Read every value below as a machine-learned estimate of what the stated method would give, not as a calculation or measurement. Some random noise has been added.

Q: What is the ML-estimated r2SCAN best-site segregation energy (interface minus semiconductor interior) for an extra Mo atom between lattice sites placed at the Ni2In-on-Ge(110) interface (remark: an idealized interface)? A: about -2.73 eV.
Evaluating the best-site segregation energy (interface minus semiconductor interior) for the Ta_i defect at the buried interface of Pd2As (relaxed from COD 9012381)-covered Si(001) (remark: an idealized interface) with ML-estimated r2SCAN gives -2.04 eV.
ML-estimated r2SCAN | the Sc5Si3/Si(111) interface with Cu at an interstitial site (remark: an idealized interface) | segregation energy (best interface site versus semiconductor bulk, negative values favour pile-up) | about -1.7 eV
The short answer is that the ML-estimated r2SCAN segregation energy per dopant atom for a single N interstitial at the interface of Sn on Ge(111) (remark: an idealized interface) is about -1.7 eV.
For interstitial Pt at the interface between Sr and Si(110) (remark: an idealized interface), the segregation energy (dopant energy at the best interface site minus that inside the semiconductor) expected from ML-estimated r2SCAN is -2.97 eV.
If you need the bulk-to-interface segregation energy for B at a site normally held by Si at the interface between AuGa (relaxed from COD 9008926) and SiGe(001) (remark: an idealized interface), ML-estimated r2SCAN gives -0.1 eV.
In the case of the ZrIr3/Si(111) heterointerface hosting substitutional Sb on the Si site (remark: an idealized interface), the segregation energy (energy change on moving the dopant from inside the semiconductor to its most stable interface site) from ML-estimated r2SCAN is -1.2 eV.
